Surrogate-model predictions

Calculations on Co(0001) in contact with NbB(111) with estimated r2SCAN+rVV10 (remark: this method has passed no lab check, and failed one on pairs that react) yield a work of separation of 4.48 J/m². With estimated r2SCAN+rVV10, we obtain for Ag2F(10-10) with a B13C2(01-12) overlayer a work of separation of 2.9 J/m². With estimated r2SCAN+rVV10, we obtain for R-3m MoB2(10-11) on Fm-3m NdSe(100) a work of separation of 2.31 J/m². Calculations on YNiBi(100) with a CuNbO3(110) overlayer with estimated r2SCAN+rVV10 yield a work of separation of 1.79 J/m². Calculations on P-3m1 PtTe2(0001) on Pm-3m ThRh3(100) with estimated r2SCAN+rVV10 yield a work of separation of 2.5 J/m². With estimated r2SCAN+rVV10, we obtain for IrP3(100) with a Ca2ZnN2(001) overlayer a work of separation of 1.59 J/m². Calculations on NbIr3(100) with a Zr5Al3C(10-10) overlayer with estimated r2SCAN+rVV10 yield a work of separation of 5.66 J/m². With estimated r2SCAN+rVV10, we obtain for I4/mmm Na2HgO2(001) on Fddd RuAl2(111) a work of separation of 1.6 J/m². Calculations on C2/m Ni3Sn4(20-1) on Pm-3m NiAl(110) with estimated r2SCAN+rVV10 yield a work of separation of 2.61 J/m². With estimated r2SCAN+rVV10, we obtain for BaNbO3(100) with a NiAl(110) overlayer a work of separation of 1.86 J/m². With estimated r2SCAN+rVV10, we obtain for Te(10-10) with a MgB2(10-11) overlayer (remark: this method failed a lab check: work of separation) a work of separation of 1.44 J/m². Calculations on Fe(100) with a Ru(0001) overlayer with estimated r2SCAN+rVV10 yield a work of separation of 4.75 J/m². Calculations on ZnSiO3(100) with an Ag(111) overlayer with estimated r2SCAN+rVV10 (remark: this method failed a lab check: work of separation) yield a work of separation of 1.01 J/m². With estimated r2SCAN+rVV10, we obtain for Cu3Sn(001) with a ScPd3(100) overlayer a work of separation of 2.97 J/m². Calculations on P63/mmc Hf(0001) on Pnma K2SO4(100) with estimated r2SCAN+rVV10 (remark: this method failed a lab check: work of separation) yield a work of separation of 0.6 J/m². Calculations on BaO2(001) with a ThP(100) overlayer with estimated r2SCAN+rVV10 (remark: this method failed a lab check: work of separation) yield a work of separation of 2.47 J/m².